ML estimates for real and hypothetical materials (not simulated directly)

Within ML-DFT (r2SCAN), hexagonal La₅Dy₃Tm₉Sc₃O₃₀ [#194] (remark: without LO-TO splitting) is found to have a maximum zone-center phonon frequency (no LO-TO splitting) of 721 cm⁻¹.
monoclinic SiGaO₃ [#14] was studied in ML-hybrid DFT (HSE06) (remark: without LO-TO splitting), where its maximum zone-center phonon frequency (no LO-TO splitting) equals 1131 cm⁻¹.
BaGa2H2 [P-3m1] was studied in ML-DFT (r2SCAN) (remark: without LO-TO splitting), where its maximum zone-center phonon frequency (no LO-TO splitting) equals 1451 cm⁻¹.
Within ML-hybrid DFT (HSE06), monoclinic CuTi₃O₇ [#9] (remark: without LO-TO splitting) is found to have a maximum zone-center phonon frequency (no LO-TO splitting) of 835 cm⁻¹.
Within ML-DFT (r2SCAN), tetragonal Li₃PO₄ [#121] (remark: without LO-TO splitting) is found to have a maximum zone-center phonon frequency (no LO-TO splitting) of 976 cm⁻¹.
Within ML-r2SCAN+U+rVV10, Mg3V8Si5BO23 [C2/m] (remark: without LO-TO splitting) is found to have a maximum zone-center phonon frequency (no LO-TO splitting) of 1044 cm⁻¹.
Within ML-r2SCANh, Bi2Ge3O9 [P63/m] (remark: without LO-TO splitting) is found to have a maximum zone-center phonon frequency (no LO-TO splitting) of 910 cm⁻¹.
Within ML-DFT (r2SCAN), wolframite-type ZnWO₄ (remark: without LO-TO splitting) is found to have a maximum zone-center phonon frequency (no LO-TO splitting) of 895 cm⁻¹.
Within ML-DFT (r2SCAN), triclinic K₂Cu(H₂Ta₂O₇)₂·2H₂O [#2] (remark: without LO-TO splitting) is found to have a maximum zone-center phonon frequency (no LO-TO splitting) of 3775 cm⁻¹.
tetragonal Ba₂MgTi₃O₉ [#123] was studied in ML-DFT (r2SCAN) (remark: without LO-TO splitting), where its maximum zone-center phonon frequency (no LO-TO splitting) equals 770 cm⁻¹.
Within ML-DFT (r2SCAN), trigonal Zr₂(CN₂)N₂ [#164] (remark: without LO-TO splitting) is found to have a maximum zone-center phonon frequency (no LO-TO splitting) of 2056 cm⁻¹.
monoclinic ZnTi₃Se₇ [#9] was studied in ML-hybrid DFT (HSE06) (remark: without LO-TO splitting), where its maximum zone-center phonon frequency (no LO-TO splitting) equals 331 cm⁻¹.